YHoC2 in Amm2, orthorhombic, (Y_Ho + Ho_Y) defect complex, charge: 0 by ML-r²SCAN => energy cost of swapping two nearby atoms 0.09 eV
Sn3Y4La2S15 in Pna21, orthorhombic, (S_Y + Y_S) defect complex, charge: 0 by ML-r2SCAN+rVV10 => energy cost of swapping two nearby atoms 3.87 eV
CsC9 in P6/mmm, hexagonal, (C_Cs + Cs_C) defect complex, charge: 0 by ML-r²SCAN => energy cost of swapping two nearby atoms 7.70 eV
Ru7Co in P-6m2, hexagonal, (Co_Ru + Ru_Co) defect complex, charge: 0 by ML-r²SCAN => energy cost of swapping two nearby atoms -0.21 eV
Ni(NO3)2 in Pmn21, Ni and N on each other's sites, charge: 0 by ML-r2SCAN+U => energy cost of swapping two nearby atoms 4.11 eV
diiron silicide in Pnma, orthorhombic, (Fe_Si + Si_Fe) defect complex, charge: 0 by ML-r²SCAN => energy cost of swapping two nearby atoms 1.25 eV
CrBiTe3 in P2/m, monoclinic, (Bi_Cr + Cr_Bi) defect complex, charge: 0 by ML-r2SCAN+rVV10 => energy cost of swapping two nearby atoms 0.93 eV
In2S in Cmcm, In and S on each other's sites, charge: 0 by ML-r2SCAN+rVV10 => energy cost of swapping two nearby atoms 1.02 eV
MnSr6N5 in P63/mcm, hexagonal, (Sr_Mn + Mn_Sr) defect complex, charge: 0 by ML-r²SCAN => energy cost of swapping two nearby atoms 4.32 eV
alpha-tin(II) telluride, (Sn_Te + Te_Sn) defect complex, charge: 0 by ML-r2SCAN+rVV10 => energy cost of swapping two nearby atoms 1.60 eV
Mn12Er in I4/mmm, tetragonal, (Er_Mn + Mn_Er) defect complex, charge: 0 by ML-r²SCAN => energy cost of swapping two nearby atoms 1.45 eV
MgZrB2O6 in R-3, rhombohedral, (Mg_Zr + Zr_Mg) defect complex, charge: 0 by ML-r²SCAN => energy cost of swapping two nearby atoms 1.18 eV
Zr7B2N6 in P-3m1, B and Zr on each other's sites, charge: 0 by ML-r2SCAN+rVV10 => energy cost of swapping two nearby atoms 8.16 eV
CdSiTe3 in P42/mnm, Te and Si on each other's sites, charge: 0 by ML-r2SCAN+rVV10 => energy cost of swapping two nearby atoms 2.91 eV
Ni7CoSi8 in P-1, triclinic, (Co_Ni + Ni_Co) defect complex, charge: 0 by ML-r²SCAN => energy cost of swapping two nearby atoms 0.00 eV
Pd3Ba2Si5 in Ibam, orthorhombic, (Pd_Si + Si_Pd) defect complex, charge: 0 by ML-r²SCAN => energy cost of swapping two nearby atoms 0.42 eV